{"formula": "CuCrTe4", "sg": "P4bm", "xc": "ML-r2SCAN+rVV10", "formation energy [eV/atom]": -0.2}
{"formula": "monoclinic intermetallic Hf2Mn2Ni3Rh3", "sg": "Cm, no. 8", "xc": "ML-r²SCAN", "formation energy [eV/atom]": -0.5}
{"formula": "triclinic Si12H18N4O", "sg": "P-1, no. 2", "xc": "ML-r2SCAN+rVV10", "formation energy [eV/atom]": -0.3}
{"formula": "monoclinic C20H16N2", "sg": "P2_1, no. 4", "xc": "ML-r2SCAN+rVV10", "formation energy [eV/atom]": 0.0}
{"formula": "monoclinic K2TbGaCl6 (potassium terbium gallium chloride)", "sg": "P2_1/c, no. 14", "xc": "ML-r2SCAN+rVV10", "formation energy [eV/atom]": -2.2}
{"formula": "monoclinic Rb2ScAs4O12F", "sg": "C2/m, no. 12", "xc": "ML-r2SCAN+rVV10", "formation energy [eV/atom]": -2.0}
{"formula": "rhombohedral CuCrN2 (copper chromium nitride)", "sg": "R3m, no. 160", "xc": "ML-r²SCAN", "formation energy [eV/atom]": -0.1}
{"formula": "cubic Cu8Si (copper silicide)", "sg": "F-43m, no. 216", "xc": "ML-r²SCAN", "formation energy [eV/atom]": 0.0}
{"formula": "Na2Sc5AuO11", "sg": "P4/mbm", "xc": "ML-r²SCAN", "formation energy [eV/atom]": -2.8}
{"formula": "hexagonal intermetallic Hf3Pd2Au3", "sg": "P-62m, no. 189", "xc": "ML-r²SCAN", "formation energy [eV/atom]": -0.6}
{"formula": "orthorhombic YV7Sn8TaP7O48", "sg": "Cmm2, no. 35", "xc": "ML-r2SCAN+U", "formation energy [eV/atom]": -2.4}
{"formula": "CeZn2", "sg": "Imma", "xc": "ML-r²SCAN", "formation energy [eV/atom]": -0.3}